Ru<sub>2</sub>Co<sub>27</sub>Mn<sub>3</sub> in R-3m, No. 166 by ML-DFT-r2SCAN => spin polarisation of the current 61 %